Predictions of a model fitted to DFT for known or invented materials (not first-principles results).

In₃Sc₅O₁₂ (indium scandium oxide) (Ima2, no. 46) by ML-r²SCAN -> enthalpy of formation -3.03 eV atom⁻¹